## tetragonal Sr2ZnN2(001) on tetragonal ZrO2(001), fit 3
ML-r²SCAN+rVV10 results
remark: this method failed a lab check
work per unit area to separate the interface into two free surfaces: 0.79 J m⁻²

## Sr3LaCo4O12 (Pm)
ML-HSE06 results
high-frequency dielectric constant ε∞: 5.64

## Ba10BiRh3O18 (Imm2)
ML-r2SCAN results
formation energy: -2.24 eV per atom

## Li(110)/YF3(010)
ML-r²SCAN+rVV10 results
remark: this method failed a lab check
reversible work per unit area to separate the interface into two free surfaces: 0.47 J m⁻²

## ZrNi2Ga/SiGe(001) Schottky junction
ML-r2SCAN results
interface energy: 0.25 J m⁻²

## Ra2La2Cu2Hf2O11 (P4/mmm)
ML-r2SCAN results
valence-band hole effective mass: 0.60 m_e

## Mg2CoRuGe2 (Ibam), (010)-oriented surface
ML-r2SCAN results
work function φ: 3.34 eV

## V2CoAg3Te8 (C2/m)
ML-r²SCAN+rVV10 results
plasma frequency: 1.75 eV

## interface between largely disordered Tc3Zr and amorphous ZrO2, with 2 interfacial O atoms per nm²
ML-r2SCAN results
remark: a learned potential made the glass; this method failed a lab check
gate electrode EWF: 3.94 eV

## Fr2AmF6 (P-3m1)
ML-r²SCANh results
estimated Eg: 2.74 eV

## SrMgGa3 (I-4m2)
ML-r2SCAN results
formation energy: -0.47 eV per atom

## Na5Au3Hf4O12 (Cmcm)
ML-r2SCAN results
shear modulus: 46.1 GPa